ML estimates for real and hypothetical materials (not simulated directly):

According to ML-r2SCAN+rVV10, a neutral Au vacancy in Au2SiS3 (Cmce) (Au-rich) has a formation enthalpy of 1.0 eV.

According to ML-r²SCAN, a neutral vacancy on the Cr sublattice (VCr) in trigonal Be2 Cr1 Cu1 O4 (P3̄m1, #164) (Cr-rich) has a formation enthalpy of 5.6 eV.

At the ML-r²SCAN level, a neutral vacancy on the Lu sublattice (VLu) in orthorhombic Lu2 O5 Ti1 (Cmcm, #63) (Lu-rich) shows a formation enthalpy of 13.0 eV.

At the ML-r²SCAN level, a neutral vacancy on the Sn sublattice (VSn) in tetragonal Hf1 O4 Sn1 (I4₁md, #109) (Sn-rich) shows a formation enthalpy of 12.1 eV.

According to ML-r²SCAN, a neutral vacancy on the Rh sublattice (VRh) in tetragonal Ag4 La2 Mn1 Rh3 (P4̄m2, #115) (Rh-rich) has a formation enthalpy of 0.7 eV.

At the ML-r²SCAN level, a neutral vacancy on the Ge sublattice (VGe) in orthorhombic Ge1 O2 (Pnma, #62) (Ge-rich) shows a formation enthalpy of 10.5 eV.

According to ML-r²SCAN, a neutral vacancy on the O sublattice (VO) in rhombohedral Ag1 Au1 O4 Sc2 (R3̄m, #166) (O-rich) has a formation enthalpy of 4.5 eV.

At the ML-r2SCAN+U level, a neutral Ni vacancy in NiAs2O4 (P42/mbc) (Ni-rich) shows a formation enthalpy of 4.9 eV.

At the ML-r²SCAN level, a neutral vacancy on the Sn sublattice (VSn) in orthorhombic La3 Sc4 Sn4 (Immm, #71) (Sn-rich) shows a formation enthalpy of 3.5 eV.

At the ML-r²SCAN level, a neutral vacancy on the N sublattice (VN) in triclinic N5 Ta1 Y2 Zn2 (P1, #1) (N-rich) shows a formation enthalpy of 2.6 eV.

According to ML-r²SCAN, a neutral vacancy on the W sublattice (v_W) in tetragonal Cr3 Mo3 Ta4 V4 W4 (I4/mmm, #139) (W-rich) has a formation enthalpy of 3.5 eV.

At the ML-r²SCAN level, a neutral vacancy on the Cu sublattice (VCu) in orthorhombic Cu2 F8 Zr1 (I222, #23) (Cu-rich) shows a formation enthalpy of 4.7 eV.

At the ML-r²SCAN level, a neutral vacancy on the Pt sublattice (VPt) in tetragonal Pd1 Pt14 Ru1 (P4/mmm, #123) (Pt-rich) shows a formation enthalpy of 0.6 eV.

According to ML-r²SCAN, a neutral La vacancy in La5CoSn2 (Pbam) (La-rich) has a formation enthalpy of 1.7 eV.

According to ML-r²SCAN, a neutral Sc vacancy in DySc3Ta4V3Cu (Cc) (Sc-rich) has a formation enthalpy of 2.4 eV.

According to ML-r²SCAN, a neutral vacancy on the C sublattice (VC) in monoclinic C1 Ca2 Ge1 (P2₁/c, #14) (C-rich) has a formation enthalpy of 1.6 eV.

According to ML-r²SCAN, a neutral vacancy on the Sc sublattice (VSc) in hexagonal Mn1 Ru3 Sc2 (P6₃/mmc, #194) (Sc-rich) has a formation enthalpy of 3.6 eV.

According to ML-r²SCAN, a neutral vacancy on the N sublattice (VN) in tetragonal K1 N22 Ti22 (P4/mmm, #123) (N-rich) has a formation enthalpy of 1.9 eV.

According to ML-r²SCAN, a neutral vacancy on the O sublattice (VO) in triclinic C₁₄H₁₁NO (P1̄, #2) (O-rich) has a formation enthalpy of 3.2 eV.

According to ML-r²SCAN, a neutral vacancy on the S sublattice (VS) in triclinic Ac1 Na1 P2 S6 (P1̄, #2) (S-rich) has a formation enthalpy of 1.3 eV.

At the ML-r²SCAN level, a neutral vacancy on the Sc sublattice (VSc) in orthorhombic S4 Sc2 Y1 (Cmmm, #65) (Sc-rich) shows a formation enthalpy of 3.4 eV.

At the ML-r²SCAN level, a neutral vacancy on the O sublattice (VO) in rhombohedral Li7 Na7 O12 Pa2 (R3, #146) (O-rich) shows a formation enthalpy of 6.3 eV.

According to ML-r²SCAN, a neutral Cu vacancy in Ag2CuTaS4 (P-42m) (Cu-rich) has a formation enthalpy of 1.2 eV.

At the ML-r²SCAN level, a neutral N vacancy in YScGa6N8 (R-3m) (N-rich) shows a formation enthalpy of 2.2 eV.

According to ML-r²SCAN, a neutral Lu vacancy in LuTa4In8 (I4/mmm) (Lu-rich) has a formation enthalpy of 2.2 eV.

According to ML-r2SCAN+rVV10, a neutral vacancy on the S sublattice (VS) in trigonal B8 Pt3 S14 (P3̄, #147) (S-rich) has a formation enthalpy of 2.7 eV.

According to ML-r²SCAN, a neutral vacancy on the N sublattice (VN) in monoclinic C1 K2 N2 (C2/m, #12) (N-rich) has a formation enthalpy of 3.3 eV.

According to ML-r²SCAN, a neutral vacancy on the O sublattice (VO) in monoclinic Ni1 O6 Pd1 Y2 (P2₁/c, #14) (O-rich) has a formation enthalpy of 3.0 eV.

At the ML-r2SCAN+rVV10 level, a neutral vacancy on the Ge sublattice (VGe) in orthorhombic As1 Ge1 Se1 Te2 (Cmc2₁, #36) (Ge-rich) shows a formation enthalpy of 0.8 eV.

At the ML-r2SCAN+rVV10 level, a neutral vacancy on the Co sublattice (VCo) in trigonal Co1 Se1 Te1 (P3m1, #156) (Co-rich) shows a formation enthalpy of 1.0 eV.

According to ML-r²SCAN, a neutral vacancy on the H sublattice (VH) in monoclinic Al4 F3 Ge2 H1 O9 (Pc, #7) (H-rich) has a formation enthalpy of 3.4 eV.

According to ML-r²SCAN, a neutral vacancy on the Al sublattice (VAl) in rhombohedral Al3 Au3 Ca1 Cu2 (R3̄m, #166) (Al-rich) has a formation enthalpy of 1.3 eV.